Surrogate-model predictions

{"formula": "monoclinic zirconia", "sg": "No. 14", "case": "defect pair of a substitutional Sb impurity at the Zr site and the Cu interstitial", "xc": "estimated HSE06", "association energy (energy released on pairing) for (Sb(Zr)–Cu(i))⁰ formed from Sb(Zr)⁻ + Cu(i)⁺ [eV]": 0.54}
{"formula": "alpha-gallium nitride", "case": "defect pair of a substitutional Fe impurity at the Ga site and a substitutional W impurity at the Ga site", "xc": "estimated HSE06", "association energy (energy released on pairing) for (Fe(Ga)–W(Ga))²⁺ formed from Fe(Ga)⁰ + W(Ga)²⁺ [eV]": 0.32}